Output of a DFT surrogate for materials that may not exist (not first-principles results):

Calculations on Pnma GeS(100) on a F-43m GaP(111)B substrate with ML-r2SCAN+rVV10 (remark: this method failed a lab check) yield a separation work of 0.69 J/m^2.